Values estimated by a neural network for known or invented materials (not simulated directly).

We ran ML-r²SCAN on Zr6CoZn2 [No. 189] and found that its plasma frequency is 3.1 eV. When Ba2Zn6Pd9Pt [No. 166] is calculated with ML-r2SCAN, from the Fermi surface, the mean plasma frequency is 3.5 eV.